Values estimated by a neural network for known or invented materials:

- O-terminated diamond(001) with a nitinol overlayer: ML-r2SCAN with HSE06 band edges (remark: this method failed a lab check) electron barrier 2.9 eV
- β-Ga₂O₃(100) with an α-FeSi₂ overlayer: ML-r2SCAN with HSE06 band edges (remark: this method failed a lab check) electron barrier 0.3 eV
- aluminum nitride (101̄0) with a Ca₅Ag₃ overlayer: ML-r2SCAN with HSE06 band edges (remark: this method failed a lab check) electron barrier 2.6 eV
- silicon(001) with a VNi₃ overlayer, with Er segregation: ML-r2SCAN with HSE06 band edges (remark: this method failed a lab check; 4f levels left out) electron barrier 0.4 eV
- Ti2Cu3 on GaN(000-1): ML-r2SCAN with HSE06 band edges (remark: this method failed a lab check) electron barrier 0.6 eV
- MgGa2 on InGaAs2(001): ML-r2SCAN with HSE06 band edges (remark: this method failed a lab check) electron barrier -0.2 eV
- AlGaN₂(0001̄) with a titanium digermanide overlayer: ML-r2SCAN with HSE06 band edges (remark: this method failed a lab check) electron barrier 1.7 eV
- O-terminated diamond(001) with a ScPt overlayer: ML-r2SCAN with HSE06 band edges (remark: this method failed a lab check) electron barrier 3.8 eV
- 3C-SiC(001) with an YRh overlayer: ML-r2SCAN with HSE06 band edges (remark: this method failed a lab check) electron barrier 0.5 eV
- silicon(110) with a Pd₂B overlayer: ML-r2SCAN with HSE06 band edges (remark: this method failed a lab check) electron barrier 0.6 eV
- InAlAs₂(110) with a ScRh overlayer: ML-r2SCAN with HSE06 band edges (remark: this method failed a lab check) electron barrier 0.4 eV
- boron arsenide (001) with a ScAu overlayer: ML-r2SCAN with HSE06 band edges (remark: this method failed a lab check) electron barrier 1.0 eV
- gallium arsenide (001) with a Ti₂Pd₃ overlayer: ML-r2SCAN with HSE06 band edges (remark: this method failed a lab check) electron barrier 0.6 eV
- AlGaN₂(0001) with a HfGa₃ overlayer: ML-r2SCAN with HSE06 band edges (remark: this method failed a lab check) electron barrier 1.3 eV
- PdCu3 on InAs(110): ML-r2SCAN with HSE06 band edges (remark: this method failed a lab check) electron barrier -0.4 eV
- diamond(110) with an IrGe overlayer: ML-r2SCAN with HSE06 band edges (remark: this method failed a lab check) electron barrier 4.5 eV